## MoO₁₆P₄Pm₂ (space group P2₁2₁2₁, No. 19)
ML-r2SCAN+rVV10 results
rigidity modulus: 35 GPa

## Bi3Te4O10Cl5 (space group C2/m)
ML-HSE06 hybrid DFT results
ion-clamped dielectric constant: 4.8